Estimates for ideal, clean interfaces

Within ML-estimated r²SCAN+rVV10, a CuAl(001)/Ni(100) stack is found to have a work of interfacial separation of 3.99 J/m2.
a BAs(110)/CuInO₂(11-20) stack was studied in ML-estimated r²SCAN+rVV10, where its work of interfacial separation equals 2.09 J/m2.
Within ML-estimated r²SCAN+rVV10, a ScGe₂(010)/Hf₅Te₄(110) stack is found to have a work of interfacial separation of 1.61 J/m2.
Within ML-estimated r²SCAN+rVV10, a TiB₂(0001)/InTe(100) stack is found to have a work of interfacial separation of 2.92 J/m2.
a SrGeTeO₆(0001)/SiO₂(101) (I-42d) stack was studied in ML-estimated r²SCAN+rVV10, where its work of interfacial separation equals 0.92 J/m2.
a tetragonal ZrO₂(101)/PrCuS₂(001) stack was studied in ML-estimated r²SCAN+rVV10, where its work of interfacial separation equals 0.98 J/m2.
Within ML-estimated r²SCAN+rVV10, P-3m1 CaCd2As2(0001) on R-3 CaPdF6(11-20) is found to have a work of interfacial separation of 1.39 J/m2.
Within ML-estimated r²SCAN+rVV10, the CuAl2-structured Ta₂Si(101)/Be(0001) interface (remark: this method has passed no lab check, and failed one on pairs that react) is found to have a work of separation (WoS) of 3.59 J/m2.
an Os(10-10)/LaBi(100) stack was studied in ML-estimated r²SCAN+rVV10, where its work of interfacial separation equals 2.55 J/m2.
Within ML-estimated r²SCAN+rVV10, a Cs₂TeBr₆(100)/SrO₂(001) stack is found to have a work of interfacial separation of 0.17 J/m2.
Within ML-estimated r²SCAN+rVV10, an AlWO₄(20-1)/MgGeN₂(100) stack is found to have a work of interfacial separation of 0.9 J/m2.
an In(101)/NbSe₂(0001) stack was studied in ML-estimated r²SCAN+rVV10, where its work of interfacial separation equals 0.8 J/m2.
Within ML-estimated r²SCAN+rVV10, a ScRh₃(100)/PtSb(10-10) stack is found to have a work of interfacial separation of 2.88 J/m2.
a Co₂FeSi(110)/ScGe(010) stack was studied in ML-estimated r²SCAN+rVV10, where its work of interfacial separation equals 2.89 J/m2.
a ZrAl₃(001)/PaAs(100) stack was studied in ML-estimated r²SCAN+rVV10, where its work of interfacial separation equals 2.33 J/m2.
Within ML-estimated r²SCAN+rVV10, a K₃P(10-10)/MgAl₂Se₄(0001) stack is found to have a work of interfacial separation of 0.25 J/m2.